Surrogate-model predictions

rhombohedral GaBO₃(101̄1)/cubic KBr(110) stack by surrogate r²SCAN+rVV10 -> interface separation energy 0.44 J m-2
P4/mmm K2PtCl4(001) on I41/a CaMoO4(101) by surrogate r²SCAN+rVV10 -> interface separation energy 0.48 J m-2
trigonal Ta₂C(0001)/A15 W(100) stack by surrogate r²SCAN+rVV10 -> interface separation energy 5.86 J m-2
Mn5Si3-type Ti₅Si₃(101̄0)/hexagonal Hf(101̄0) stack by surrogate r²SCAN+rVV10 -> interface separation energy 3.85 J m-2
cubic PbSe(111)/hexagonal LaSeF(0001) stack by surrogate r²SCAN+rVV10 -> interface separation energy 1.34 J m-2
I4/mmm Sr2ZnN2(001) on R-3m NaYS2(10-14) by surrogate r²SCAN+rVV10 -> interface separation energy 1.46 J m-2
tetragonal MnIr(101)/monoclinic MgV₂O₆(001) stack by surrogate r²SCAN+rVV10 (remark: this method failed a lab check: work of separation) -> interface separation energy 1.33 J m-2
tetragonal CrO₂(101)/monoclinic ZrTe₃(001) stack by surrogate r²SCAN+rVV10 -> interface separation energy 0.59 J m-2